These calculated values have been blurred a little, so none is exact.

In this work, the unrelaxed work of separation for a-Al₂O₃ covered by crystalline Ti₃AlN₄, interfacial oxygen 4.5 nm⁻² (remark: a learned potential made the glass) at the approximate DFT-r2SCAN level is 4.4 J/m².
The migration barrier (in all three dimensions) that approximate DFT-HSE06 assigns to Al-vacancy-assisted migration of Al-site In in zincblende aluminum arsenide (-3 charge state) is about 1.9 eV.
Approximate DFT-HSE06 predicts the energy relative to the main interface site (as an interstitial, in the interior of Si) for Cl as an interstitial at the interface of Si0.75Ge0.25 on Si(001) (1.69×10¹⁴ per cm²) (remark: the alloy is an ordered stand-in) to be about 0.1 eV.
Result for the Sb_Si-Sn_Si complex in diamond cubic silicon, approximate DFT-r2SCAN level, lowest energy found relative to the nearest pair (charge +1, 3.85 Å apart): about -0.20 eV.
In the approximate r2SCAN+rVV10 with HSE06 band edges description of 1L-CdBr₂/1L-Mo₀.₇₅W₀.₂₅Se₂, the electron barrier from the lower sheet into the upper is about -0.08 eV.
Note on 1L-MgCl₂/1L-SnSe₂ (remark: this method failed a lab check: barrier for holes): hole barrier from the lower sheet into the upper with approximate r2SCAN+rVV10 with HSE06 band edges is 2.87 eV.
Property: transition level above valence band (0/-1); system: the C_O-C_O complex in o-hafnium dioxide (Pca2₁) (remark: a level of C_O–C_O may be missing); approximate DFT-HSE06 value: 3.9 eV.
The approximate DFT-r2SCAN prediction for the vacancy formation energy of Nb-vacancy-assisted migration of Nb-site Mo in bcc niobium metal is 2.95 eV.
Within the approximate DFT-r2SCAN approximation, the migration barrier (in all three dimensions) for migration of the vanadium interstitial in garnet Y₃Al₅O₁₂ (+2 charge state, unpaired electrons: 3) takes the value 1.30 eV.
